{"formula": "AsLi2NSi2Te2", "sg": "P212121, #19", "xc": "ML-DD-r2SCANH", "DD-r²SCANH Eg(min. direct) − Eg(fundamental) [eV]": 0.020}
{"formula": "Lu2O5Ti", "sg": "Pnma, #62", "xc": "ML-DD-r2SCANH with spin-orbit coupling", "DD-r²SCANH Eg(min. direct) − Eg(fundamental) [eV]": 0.026}
{"formula": "LaAgNb2O7", "sg": "I-4m2", "xc": "ML-DD-r2SCANH with spin-orbit coupling", "DD-r²SCANH Eg(min. direct) − Eg(fundamental) [eV]": 0.213}
{"formula": "GaK3O3", "sg": "P-1, #2", "xc": "ML-DD-r2SCANH with spin-orbit coupling", "DD-r²SCANH Eg(min. direct) − Eg(fundamental) [eV]": 0.018}
{"formula": "As6Ca5I2O24Sr5", "sg": "P-1, #2", "xc": "ML-DD-r2SCANH with spin-orbit coupling", "DD-r²SCANH Eg(min. direct) − Eg(fundamental) [eV]": 0.004}
{"formula": "Mg2InTaN4", "sg": "Pmn21", "xc": "ML-DD-r2SCANH with spin-orbit coupling", "DD-r²SCANH Eg(min. direct) − Eg(fundamental) [eV]": 0.135}
{"formula": "Bi3Cd2O6ScTe2", "sg": "P-1, #2", "xc": "ML-DD-r2SCANH with spin-orbit coupling", "DD-r²SCANH Eg(min. direct) − Eg(fundamental) [eV]": 0.221}
{"formula": "S2Sb2Se2Sr", "sg": "F222, #22", "xc": "ML-DD-r2SCANH with spin-orbit coupling", "DD-r²SCANH Eg(min. direct) − Eg(fundamental) [eV]": 0.063}
{"formula": "O8RbTa3", "sg": "P21/m, #11", "xc": "ML-DD-r2SCANH with spin-orbit coupling", "DD-r²SCANH Eg(min. direct) − Eg(fundamental) [eV]": 0.064}
{"formula": "Cu2LiS2Se2Ta", "sg": "P21, #4", "xc": "ML-DD-r2SCANH with spin-orbit coupling", "DD-r²SCANH Eg(min. direct) − Eg(fundamental) [eV]": 0.325}
{"formula": "InNb3O9", "sg": "C2/c, #15", "xc": "ML-DD-r2SCANH with spin-orbit coupling", "DD-r²SCANH Eg(min. direct) − Eg(fundamental) [eV]": 0.057}
{"formula": "Cu3Al13O26H10", "sg": "P-1", "xc": "ML-DD-r2SCANH with spin-orbit coupling", "DD-r²SCANH Eg(min. direct) − Eg(fundamental) [eV]": 0.034}